Machine-learning estimates, not calculations

We ran ML-estimated r²SCAN+rVV10 on P63/mmc Ti2GaC(0001) on Pmc21 AlGaN2(110) [wurtzite (10-10)] (remark: this method failed a lab check: work of separation) and found that its work of separation W_sep is 3.88 J/m^2. When R32 Ni3Se2(10-11) on Pm-3m YPd3(100) is calculated with ML-estimated r²SCAN+rVV10, the work of separation W_sep is 2.37 J/m^2. We ran ML-estimated r²SCAN+rVV10 on C(0001) (P63/mmc)/TbAs(100) (Fm-3m) and found that its work of separation W_sep is 0.09 J/m^2. When TiAl(110) (P4/mmm)/Zr3Ge(100) (P42/n) is calculated with ML-estimated r²SCAN+rVV10, the work of separation W_sep is 3.03 J/m^2. When YB12(110) (Fm-3m)/Tm2O3(110) (Ia-3) is calculated with ML-estimated r²SCAN+rVV10 (remark: this method failed a lab check: work of separation), the work of separation W_sep is 2.69 J/m^2. We ran ML-estimated r²SCAN+rVV10 on V3S(101) (I-42m)/BaI2(101) (Pnma) (remark: this method failed a lab check: work of separation) and found that its work of separation W_sep is 0.64 J/m^2. We ran ML-estimated r²SCAN+rVV10 on Pm-3m Ti3AlN(111) on C2/m NiPS3(001) (remark: this method failed a lab check: work of separation) and found that its work of separation W_sep is 2.59 J/m^2. When P42/mnm RuO2(110) on P6/mmm LaZn5(10-10) is calculated with ML-estimated r²SCAN+rVV10, the work of separation W_sep is 3.33 J/m^2. We ran ML-estimated r²SCAN+rVV10 on NbGa3(112) (I4/mmm)/SrO(100) (Fm-3m) (remark: this method failed a lab check: work of separation) and found that its work of separation W_sep is 1.17 J/m^2. When CuAl(11-2) (C2/m)/IrSi(010) (Pnma) is calculated with ML-estimated r²SCAN+rVV10, the work of separation W_sep is 3.34 J/m^2. We ran ML-estimated r²SCAN+rVV10 on Ti3Se4(10-10) (P63/m)/Ni3S2(01-12) (R32) and found that its work of separation W_sep is 2.09 J/m^2. We ran ML-estimated r²SCAN+rVV10 on Ta2O5(100) (C2/c)/Cs2O(0001) (R-3m) and found that its work of separation W_sep is 0.53 J/m^2.